Estimated by a model fitted to DFT

Task: estimate the estimated r²SCAN+rVV10 result for Pm-3m TiRu(110) on Fm-3m Ag(110).
Answer: work of separation 2.7 J/m²

Q: What does estimated r²SCAN+rVV10 give for YZn(100) [Pm3̄m] on top of TaMoN(001) [P4/nmm]?
A: The work of separation is 2.5 J/m².

Q: What does estimated r²SCAN+rVV10 give for Pm-3m ScAl3(110) on Fm-3m PtSn2(111)?
A: The work of separation is 1.9 J/m².

Task: estimate the estimated r²SCAN+rVV10 result for ThIr₅(0001) [P6/mmm] on top of MnPS₃(001) [C2/m] (remark: this method failed a lab check: work of separation).
Answer: work of separation 1.8 J/m²

Q: What does estimated r²SCAN+rVV10 give for GaP(100) [F4̄3m] on top of SiS₂(010) [Ibam]?
A: The work of separation is 0.3 J/m².

Task: estimate the estimated r²SCAN+rVV10 result for P42/mnm MoO2(100) on P21/m HfS3(001) (remark: this method failed a lab check: work of separation).
Answer: work of separation 0.2 J/m²

Task: estimate the estimated r²SCAN+rVV10 result for Fm-3m Ca(111) on R-3m RbHoO2(10-14) (remark: this method failed a lab check: work of separation).
Answer: work of separation 1 J/m²

Task: estimate the estimated r²SCAN+rVV10 result for BaMoO₄(112) [I4₁/a] on top of CdCN₂(112̄0) [R3̄m].
Answer: work of separation 0.7 J/m²

Task: estimate the estimated r²SCAN+rVV10 result for Re(0001) bonded to Li₂SiO₃(100) (remark: this method failed a lab check: a work of adhesion's change between two substrates).
Answer: work of separation 0.5 J/m²

Q: What does estimated r²SCAN+rVV10 give for Fm-3m Ag(110) on C2/c Nb2O5(001) (remark: this method failed a lab check: work of separation)?
A: The work of separation is 0.6 J/m².

Q: What does estimated r²SCAN+rVV10 give for ZrTe(101̄1) [P6̄m2] on top of TaVO₅(100) [Pnma] (remark: this method failed a lab check: work of separation)?
A: The work of separation is 1.5 J/m².

Task: estimate the estimated r²SCAN+rVV10 result for Fm-3m Al(110) on I4/mmm WSi2(110).
Answer: work of separation 2.6 J/m²

Q: What does estimated r²SCAN+rVV10 give for VIr₃(110) [Pm3̄m] on top of LaNi₂(100) [Fd3̄m]?
A: The work of separation is 4.1 J/m².

Task: estimate the estimated r²SCAN+rVV10 result for Pm-3m PrCd(100) on F-43m CuBr(110) (remark: this method failed a lab check: work of separation).
Answer: work of separation 1.9 J/m²

Task: estimate the estimated r²SCAN+rVV10 result for Pd₄S(001) [P4̄2₁c] on top of V₃Sn(110) [Pm3̄n].
Answer: work of separation 5.7 J/m²

Q: What does estimated r²SCAN+rVV10 give for La(001) bonded to B-ended YB₂(0001) (remark: this method has passed no lab check, and failed one on pairs that react)?
A: The work of separation is 4.5 J/m².